Estimates for ideal, clean interfaces

compound  functional  work of separation per unit area [J m⁻²]
MoP(0001) [P-6m2] on top of V6C5(0001) [P3_112]  ML-predicted r²SCAN+rVV10  6.01
Cs2HgO2(001) [I4/mmm] on top of Te(10-10) [P3_121]  ML-predicted r²SCAN+rVV10  0.27